# A fitted model's guesses (not first-principles results)

Formula  Method  Remark  Result
glassy NbNiB (atomic ratio Nb:Ni:B = 67:6:27)  ML-DFT (r2SCAN)  a learned potential made the glass  mass per unit volume 7.76 g/cm³
Mg impurity in Mo at T = 400 K  ML-DFT (r2SCAN)  -  free energy of grain boundary segregation -0.58 eV